Output of a DFT surrogate for possibly hypothetical materials:

ML-r²SCAN+rVV10 with HSE06 band edges run on Fm-3m ThO2(111) on I4/mmm Sr4As2O(001) finished: ΔEv (ThO2 relative to Sr4As2O) = -3.27 eV
ML-r²SCAN with hybrid band edges run on amorphous N0.9Sn0.1O1.55 on GaN (remark: a learned potential made the glass; this method failed a lab check) finished: conduction band offset (N0.9Sn0.1O1.55 minus GaN) = 2.24 eV
ML-DFT-r2SCAN run on Ge6Zn8Al in R-3 finished: bare plasma frequency ωpl = 3.81 eV
ML-r²SCAN+rVV10 with HSE06 band edges run on InN(10-10)/NdN(100) heterojunction (remark: 4f levels left out) finished: ΔEv (InN relative to NdN) = -0.74 eV